Estimated by a model fitted to DFT

At the ML-estimated HSE06 level, S on P's site next to a vacancy of Ga in cubic GaP (remark: shallow levels aren't counted) shows a 0/-1 level relative to the VBM of 0.49 eV.
According to ML-predicted HSE06, the +2 state of mobile interstitial Fe in wurtzite ZnO has an energy barrier for diffusion (excluding formation) of 0.89 eV.
According to ML-HSE06, a nitrogen atom at an interstitial site beside tantalum substituting for zirconium in monoclinic ZrO2 has a binding energy (positive if they attract) (Ta_Zr(+1) + N_i(+2) → Ta_Zr–N_i(+3)) of -0.3 eV.
At the surrogate HSE06 level, a single N atom replacing O in the first coordination shell of Cu occupying one Ga site in β-Ga2O3 (remark: shallow levels aren't counted) shows a thermodynamic charge transition level (+1/0) from the valence band of 2.12 eV.
At the ML-predicted HSE06 level, the O_Al-Y_Al complex in α-Al2O3 (space group R-3c) shows a binding energy (positive if they attract) (O_Al(-3) + Y_Al(0) → O_Al–Y_Al(-3)) of 1.2 eV.
At the ML-estimated HSE06 level, a Na_i interstitial beside Bi on the Si site in silicon (remark: shallow levels aren't counted) shows a (+1/0) level measured from the valence band maximum of 0.95 eV.
At the ML-HSE06 level, interstitial Ni adjacent to substitutional Ca on the Si site in Si2N2O (space group Cmc21) shows a binding energy for Ca_Si(-2) + Ni_i(+1) → Ca_Si–Ni_i(-1) of 2.45 eV.
According to ML-HSE06, the +1 state of interstitial Cr in SiO2 (α-quartz) has an activation energy for migration of 0.15 eV.
According to ML-predicted HSE06, Na on the Hf sublattice paired with a single O vacancy at nearest-neighbour distance in hafnon, HfSiO4 has a binding energy of the complex formed via Na_Hf(-3) + v_O(0) → Na_Hf–v_O(-3) of 0.3 eV.
At the estimated HSE06 level, a single Ga atom replacing C immediately neighbouring one Co atom in place of a host C atom in diamond shows a binding energy (positive if they attract) (Co_C(+1) + Ga_C(0) → Co_C–Ga_C(+1)) of 2.99 eV.
At the surrogate HSE06 level, the B_Si-Mg_C complex in 3C-SiC shows a binding energy (positive if they attract) (B_Si(-1) + Mg_C(+2) → B_Si–Mg_C(+1)) of 3.06 eV.
According to ML-HSE06, As on In's site next to a vacancy of In in zinc-blende InP has a neutral binding energy of 1.66 eV.